Values estimated by a neural network for materials that may not exist (not calculations):

With ML-r²SCAN, we obtain for HfP2Se7 in P1 (remark: without LO-TO splitting) a highest-frequency Γ mode without LO–TO splitting of 498 cm^-1. With ML-r2SCAN+U, we obtain for GaAlF6 in Imma a m_h* of 5 m0. With ML-r²SCAN, we obtain for Li on top of AlN(000-1) an interface energy per unit area of 1.2 J/m2. With ML-r2SCAN+rVV10 with HSE06 band edges, we obtain for Ta3B2(110)/BeSiN2(010) (remark: this method failed a lab check) a φ_Bn of 3.1 eV. With ML-r2SCAN+rVV10, we obtain for Li2Ca2Si2Au5 in P-62m a bulk modulus of 78 GPa. Calculations on ZrCo6As6 in P6/mmm with ML-r²SCAN yield a predicted energy band gap of 0.0 eV. Calculations on La2TeI2 in R-3m with ML-r²SCAN yield a formation energy of -1.7 eV atom⁻¹. With ML-r2SCAN+rVV10, we obtain for Y12Bi2S5O6 in R-3m a predicted energy band gap of 0.0 eV. With ML-HSE06+SOC, we obtain for the junction between SiGe (Ge fraction 0.90625) and InAlAs (In fraction 0.3125) grown on GaAs(001) (remark: this method failed a lab check) a CBM of In0.3125Al0.6875As relative to Si0.09375Ge0.90625 of 0.2 eV. With ML-r²SCAN, we obtain for Sr4Y3Sc2Cu2Au9 in R-3m a predicted energy band gap of 0.0 eV. Calculations on La3Sc9B16S4 in Cmmm with ML-HSE06 yield a predicted energy band gap of 0.0 eV. Calculations on MgAlSbSe in R3m with ML-r2SCAN+rVV10 yield a m_h* of 0.5 m0. Calculations on Sr2NiGe3 in Fmmm with ML-PBEsol yield a shear modulus μ of 41 GPa. Calculations on the La3Ru7(01-18) surface in R-3m with ML-r²SCAN yield a γ_surf of 1.5 J/m2. Calculations on Li2SrBr4 in P21 with ML-r²SCAN yield a m_e* of 0.4 m0. With ML-RPBE, we obtain for the Gd3Au(0 1 1) surface in Pmn21 a RPBE adsorption energy of S of -3.5 eV. With ML-r²SCAN, we obtain for Hf2Ir in I4/mcm a formation energy of -0.8 eV atom⁻¹. Calculations on YNi on AlN(0001) with ML-r2SCAN with HSE06 band edges (remark: this method failed a lab check) yield a φ_Bn of 2.6 eV. With ML-r2SCAN+rVV10, we obtain for Ta2Ni(101) on a SnO2(110) substrate (remark: this method failed a lab check) an ideal work of separation of 3.5 J/m2. Calculations on the LuRu2Co(11-26) surface in R-3m with ML-r²SCAN yield a work function of 3.9 eV. With ML-r2SCAN+rVV10 with HSE06 band edges, we obtain for P63/mmc Mo2GaC(0001) on Pm-3m BaSnO3(100) (remark: this method failed a lab check) a φ_Bn of -0.6 eV. Calculations on a Ga-on-Mg substitution in BaMg2P2 in P-3m1 with ML-HSE06 (remark: further charges may be stable) yield a (+1/0) level relative to the valence band maximum of 1.8 eV. Calculations on Pt3Ni on amorphous Al2O3 with ML-r²SCAN (remark: a learned potential made the glass; this method failed a lab check) yield an EWF of 5.2 eV. With ML-r²SCAN, we obtain for Ba5GaSnPd6Au4 in P4/mmm a formation energy of -0.7 eV atom⁻¹. Calculations on Zn4In15Ga5Ni6Pt18 in Cm with ML-r²SCAN yield a free-carrier plasma frequency of 4.1 eV. With ML-r2SCAN+D3, we obtain for Ga–Ge–As–Se–S glass (7 at.% Ga, 9 at.% Ge, 23 at.% As, 44 at.% Se and 17 at.% S) (remark: a learned potential made the glass) a predicted gap without tail states of 1.8 eV. With ML-r2SCAN with HSE06 band edges, we obtain for Hf2Pd on top of ZnO(10-10) (remark: this method failed a lab check) a φ_Bn of -0.3 eV. Calculations on Ba8AuN4 in C2/m with ML-r2SCAN+rVV10 yield a predicted energy band gap of 0.0 eV. With ML-r²SCAN, we obtain for ScHfCu2Sn2 in P-3m1 a bulk modulus of 106 GPa. With ML-HSE06, we obtain for a Co-on-Zn substitution in Cd2ZnTe3 in Cc (remark: further charges may be stable) an acceptor ionization energy (0/-1) of 1.6 eV. Calculations on B2AsP in Cmmm with ML-r2SCAN+rVV10 yield a predicted energy band gap of 0.5 eV. Calculations on the junction between NaTaO3 and KTa0.5Nb0.5O3 grown on SrTiO3(001) with an ML model of a dielectric-dependent hybrid+SOC (remark: this method failed a lab check) yield a VBM of NaTaO3 relative to KTa0.5Nb0.5O3 of -0.2 eV.